Source of all values: a machine-learned model estimating the named method's output, not calculations or measurements. Some random noise has been added.

Question: For a vacancy of Ga next to Br on P's site in zinc-blende GaP (F-43m), what is the binding energy (positive if they attract) (between neutral defects) in ML-predicted HSE06? Answer: 3.5 eV.
The ML-predicted HSE06 number for the pairing energy (neutral defects, > 0 is attractive) of the Cu(In)–V(In) pair in bixbyite In2O3 is 0.6 eV.
If ML-predicted HSE06 is used for an iron interstitial next to a vacant zinc site (Fe_i–Va_Zn) in cubic zinc monoselenide, the resulting binding energy Eb (neutral pair from neutral constituents, > 0 is attractive) is 4.4 eV.
ML-predicted HSE06 puts the pairing energy (neutral pair from neutral constituents, positive means attraction) for a defect pair of a Cr interstitial and As on the O site (Cr_i–As_O) in anatase O2Ti at 3.11 eV.
Entry for the palladium–fluorine complex (Pd(i)–F(O)) in anatase TiO2 (I4_1/amd, no. 141): ML-predicted HSE06 binding energy E_b for neutral defects (isolated defects minus complex) = -0.1 eV.
What does ML-predicted HSE06 give for the binding energy (positive if they attract) (between neutral defects) of a pair made of a substitutional Cd impurity at the Zn site and a substitutional Br impurity at the O site (CdZn–BrO) in wurtzite ZnO? 0.93 eV.
Question: For a substitutional Zn atom complexed with Zr at an interstitial site (Zn_C–Zrᵢ) in carbon (C) (Fd3̄m), what is the binding energy for neutral defects (positive if bound) in ML-predicted HSE06? Answer: about 6.6 eV.
The ML-predicted HSE06 prediction for the neutral-state binding energy of the nearest-neighbour configuration of Ca occupying one Mo site and a single Cu adatom in 1L-MoS$_2$ is 1.9 eV.
We consider Br on O's site next to N on O's site in HfSiO4 (I41/amd), for which the ML-predicted HSE06 binding energy of the complex (neutral pair from neutral constituents, positive means attraction) is 4.69 eV.
For interstitial Ag next to interstitial Co in wurtzite AlN (P63mc), ML-predicted HSE06 gives the binding energy for neutral defects (> 0 is attractive) as about 0.9 eV.
Note that the ML-predicted HSE06 pair binding energy (energy of the isolated neutral defects minus that of the neutral pair) for a single Na atom replacing W as a nearest neighbour of the V_W defect in 1L-WS$_2$ is about 0.9 eV.
For a vacancy of O next to Cd on Al's site in α-Al2O3 (R-3c), the binding energy (positive if they attract) (between neutral defects) at the ML-predicted HSE06 level of theory is about 5.0 eV.
ML-predicted HSE06 predicts the binding energy Eb (positive if bound) for neutral pair from neutral constituents for a nearest-neighbor Ru_{Ga}–Cr_{i} pair in gallium nitride to be 2.1 eV.
Within the ML-predicted HSE06 approximation, the binding energy E_b (neutral pair from neutral constituents, isolated defects minus complex) for an As–Sc defect pair (As_In–Sc_i) in zinc-blende indium phosphide (No. 216) takes the value 1.26 eV.
Result for the F–H complex (F_Sb–Hᵢ) in gallium antimonide-I, ML-predicted HSE06 level, pairing energy for neutral pair from neutral constituents (positive means attraction): 1.9 eV.
